Estimates for ideal, clean interfaces

crystal	theory	remark	work of separation [J/m²]
Na(110) on a V2C(110) substrate	estimated r²SCAN+rVV10	this method has passed no lab check, and failed one on pairs that react	1.26
TiS2(0001) grown on LaP(100)	estimated r²SCAN+rVV10	-	0.88